Estimates for ideal, clean interfaces

When P63/mmc Ru(10-10) on Pnnm CrB4(100) is calculated with estimated r2SCAN+rVV10, the work of interfacial separation is 5.5 J/m^2.
When BaMoO₃(110) grown on CuInS₂(110) is calculated with estimated r2SCAN+rVV10 (remark: this method failed a lab check: work of separation), the work of interfacial separation is 1.3 J/m^2.
When Mg(0001)/C40-type TaSi₂(101̄1) is calculated with estimated r2SCAN+rVV10 (remark: this method has passed no lab check, and failed one on pairs that react), the work of separation (WoS) is 1.9 J/m^2.
When ZrSi₂(010) grown on WN(101̄2) is calculated with estimated r2SCAN+rVV10, the work of interfacial separation is 4.6 J/m^2.
We ran estimated r2SCAN+rVV10 on FePt(101) grown on Lu₂Si₂O₇(110) (remark: this method failed a lab check: work of separation) and found that its work of interfacial separation is 1 J/m^2.
When I41/a CaMoO4(001) on P21/m HfSe3(101) is calculated with estimated r2SCAN+rVV10, the work of interfacial separation is 0.4 J/m^2.
When F-43m TiPtGe(110) on Pca21 ZrO2(110) is calculated with estimated r2SCAN+rVV10, the work of interfacial separation is 2.2 J/m^2.
We ran estimated r2SCAN+rVV10 on CsS(011) grown on rhombohedral BaTiO₃(112̄0) and found that its work of interfacial separation is 0.5 J/m^2.
When TiB₂(101̄2) grown on Co₂MnSn(100) is calculated with estimated r2SCAN+rVV10, the work of interfacial separation is 5 J/m^2.
We ran estimated r2SCAN+rVV10 on DyH₂(110) grown on Dy(0001) and found that its work of interfacial separation is 1.6 J/m^2.
When Re(0001)/andalusite-type Al₂SiO₅(101) is calculated with estimated r2SCAN+rVV10 (remark: this method failed a lab check: a work of adhesion's change between two substrates), the work of separation (WoS) is 1 J/m^2.
When Cu₂ZnGeS₄(001) grown on SiSe₂(010) is calculated with estimated r2SCAN+rVV10, the work of interfacial separation is 0.2 J/m^2.
We ran estimated r2SCAN+rVV10 on PbTe(111) grown on SrSi₆N₈(010) and found that its work of interfacial separation is 0.6 J/m^2.
When MgIn₂S₄(100) grown on Ba₃SiO₅(110) is calculated with estimated r2SCAN+rVV10, the work of interfacial separation is 1.1 J/m^2.
We ran estimated r2SCAN+rVV10 on GaO₂H(100) grown on cubic GeTe(100) and found that its work of interfacial separation is 0.3 J/m^2.
We ran estimated r2SCAN+rVV10 on Pbca ZnSb(100) on Fm-3m NaCl(110) and found that its work of interfacial separation is 0.2 J/m^2.